Task: estimate the ML-r2SCAN meta-GGA result for Ni3Ru on amorphous Al2O3 (remark: a learned potential made the glass; this method failed a lab check).
Answer: Φm,eff 4.44 eV

Task: estimate the ML-r2SCAN meta-GGA result for HoZr14S17 [Imm2].
Answer: ΔHf -1.85 eV per atom

Q: What does ML-HSE06 hybrid DFT give for the lanthanum vanadium fluoride La2VF12 [P-1]?
A: The estimated band gap Eg is 2.61 eV.

Task: estimate the ML model of a dielectric-dependent hybrid + SOC result for the interface of β-Al1.25In0.5Ga0.25O3 with β-Al0.75In0.5Ga0.75O3, strained to β-Al1.25In0.25Ga0.5O3 (001) (remark: this method failed a lab check).
Answer: Ev(β-Al1.25In0.5Ga0.25O3) - Ev(β-Al0.75In0.5Ga0.75O3) -0.23 eV

Q: What does ML-r²SCAN+rVV10 give for RuS2I2 [C2/m]?
A: The effective mass of a hole (m*h) is 1.49 m0.

Q: What does ML-r2SCAN meta-GGA give for the a-SiO2/largely disordered LuY interface (remark: a learned potential made the glass)?
A: The work of separation with slabs frozen at the interface geometry is 4.20 J/m².

Task: estimate the ML-r²SCAN+rVV10 result for Rb2HgTe2 [Ibam].
Answer: ΔHf -0.89 eV per atom

Task: estimate the ML-r²SCAN+rVV10 result for Tl2ZnBr3F [P-421m].
Answer: effective mass of a hole (m*h) 1.21 m0

Task: estimate the ML-HSE06 hybrid DFT result for the silver lithium bismuth oxide AgLi6BiO6 [R-3m].
Answer: ε∞ 3.66

Task: estimate the ML-RPBE result for the (01-11) surface of strontium magnesium arsenide SrMg2As2 [P-3m1].
Answer: RPBE Ead(COOH) 0.21 eV

Task: estimate the ML-r²SCAN+rVV10 with HSE06 band edges result for Al4CO4(010) (Cmc21)/Zn2SnO4(010) (Imma) [spinel (110)].
Answer: Ev(Al4CO4) - Ev(Zn2SnO4) 0.11 eV

Task: estimate the ML-HSE06 hybrid DFT result for Ti2O2N [P1].
Answer: estimated band gap Eg 1.01 eV